Estimates, from a fitted model

Columns: ML-estimated highest Γ-point phonon frequency [cm-1]; ML-estimated Debye θ [K]; ML-estimated melting temperature [K]; ML-estimated shear modulus G [gigapascals]
Sc₄Se₈Zr: 290 280 1701 33.7
TlCuTe1.6S0.4: 280 153 766 13.4
AsCaNa: 220 328 1462 27.7
Pr₁.₄₅Ir₀.₅₅Ru₂O₆.₉₄: 690 442 1707 71
Tl2P2O4: 960 197 797 13.8
P2₁/c AuGa₅O₉: 770 453 1599 68
FeNiP: 430 444 1307 74
I4/m Cl₆In₂Tl₂: 260 137 577 7.9